1. TlTaS3 (space group Pnma), Gd on Tl's site: ML-r²SCAN with HSE06 band edges (remark: further charges may be stable; 4f levels left out) transition level ε(1+/0) measured from the VBM 1.10 eV